- monoclinic AlSO4·2H2O (space group C2/c), (041)-oriented surface: ML-r2SCAN+rVV10 surface energy 0.5 J/m²
- orthorhombic Sc3Ge (space group Cmcm), (010)-oriented surface: ML-PBEsol surface energy 1.2 J/m²
- tetragonal V6TeRh (space group I4/mmm), (114)-oriented surface: ML-r2SCAN surface energy 2.0 J/m²
- MgIn2As2 (space group R-3m), (10-14) surface: ML-r2SCAN+rVV10 surface energy 0.6 J/m²
- rhombohedral CsNbF6 (cesium hexafluoroniobate) (space group R-3), (10-10)-oriented surface: ML-r2SCAN+rVV10 surface energy 0.2 J/m²
- orthorhombic Ba6Se (space group Pnma), (100)-oriented surface: ML-r2SCAN+rVV10 surface energy 0.4 J/m²
- orthorhombic Mg6Sc2RuPt4 (space group Immm), (112)-oriented surface: ML-r2SCAN surface energy 1.3 J/m²
- orthorhombic AuAlTe2 (space group Ibam), (010)-oriented surface: ML-r2SCAN+rVV10 surface energy 0.2 J/m²